Learned estimates of DFT results for real and hypothetical materials (not first-principles results):

When Si on H's site in C3H8N2O6Zn (P212121) is calculated with ML-r2SCAN with HSE06 band edges (remark: further charges may be stable), the transition level above valence band (0/-1) is 4.11 eV.

When the In0.375Ga0.625As0.8125Sb0.1875/ZnSeTe (56.25% Te) heterojunction grown on Ge(110) is calculated with ML-HSE06 + spin-orbit coupling (remark: this method failed a lab check), the electron barrier from the first layer into the second is 0.65 eV.

When Na2TlMnCl6 (R3, No. 146) is calculated with ML-r2SCAN+U+rVV10 and HSE06, the electronic permittivity is 3.70.

When La0.5Y0.5Al0.75In0.25O3/KNbO3 on LaScO3(001) is calculated with an ML model of a dielectric-dependent hybrid + spin-orbit coupling (remark: this method failed a lab check), the hole barrier from the first layer into the second is -0.40 eV.

We ran ML-r2SCAN+rVV10 on AgAcO2 (P21/m, No. 11) (at 300 K) and found that its isotopically pure lattice thermal conductivity is 6.8 W/(m K).

When Rb3TaSiSe4S (P1, No. 1) is calculated with ML-r2SCAN+rVV10, the hole mass is 3.6 m_e.

We ran ML-r2SCAN with HSE06's shift on Al0.7Zr0.3O1.3N0.23 glass (remark: a learned potential made the glass; this method failed a lab check) and found that its predicted Tauc gap is 4.39 eV.

We ran ML-r2SCAN on a (010)-oriented surface of Ti2SeS3 (Cm, No. 8) (from the bulk band edges) and found that its ionization energy is 5.94 eV.

When Ca2AgAu (P21/m, No. 11) is calculated with ML-r2SCAN, the shear modulus is 19.0 GPa.

When P60Te28S7As5 glass is calculated with ML-r2SCAN+rVV10 (remark: a learned potential made the glass), the Young's modulus is 24.3 GPa.

When a (11-20)-oriented surface of Ti3Ta5C4 (R3m, No. 160) is calculated with ML-r2SCAN, the surface energy is 2.85 J/m2.

When monolayer SnSe on AuAl2(111) is calculated with ML-r2SCAN+rVV10, the unrelaxed work of separation is 1.16 J/m².

We ran ML-r2SCAN on amorphous Sr50Al29Si21 oxide (remark: a learned potential made the glass) and found that its formation energy is -3.19 eV/atom.

We ran ML-r2SCAN+rVV10 on MgSc2S4(100)/Cu2ZnSnS4(001) (remark: this method failed a lab check) and found that its work of separation is 1.08 J/m².

When amorphous Ge43Se45Te12 is calculated with ML-r2SCAN+D3 (remark: a learned potential made the glass), the predicted gap without tail states is 1.38 eV.

When a dilute Te dopant in elemental rhodium is calculated with ML-r2SCAN, the heat of solution from its element is 0.37 eV.